Calculated results with some random noise added

| Formula | Symmetry | System | Functional | Remark | Result |
|---|---|---|---|---|---|
| sapphire (aluminium oxide) | - | vacancy-magnesium pair (V(Al)–Mg(Al)) | approximate HSE | Mg_Al–v_Al(0) can rearrange into a lower defect; Mg_Al–v_Al can rearrange into a lower defect | (0/−) level relative to the valence band maximum 1.22 eV |
| monoclinic HfO2 | P21/c | Sn on Hf's site next to interstitial Cu | approximate HSE | - | binding energy for neutral pair from neutral constituents (positive means attraction) 1.25 eV |
| 3C-silicon carbide | - | boron-boron pair (B(Si)–B(C)) | approximate HSE | - | binding energy for (B(C)–B(Si))⁰ from B(C)⁰ + B(Si)⁰ (positive means attraction) 1.8 eV |
| ordered Hf₀.₅Zr₀.₅O₂ | Pc | carbon-carbon pair (C(O)–C(O)), modeled as an ordered alloy | approximate HSE | the host may rearrange around C_O–C_O(+8); C_O–C_O(+8) may not be converged; the host may rearrange around C_O–C_O(+6); C_O–C_O(+6) may not be converged; a level of C_O–C_O may be missing | (8+/6+) level relative to the valence band maximum 1.56 eV |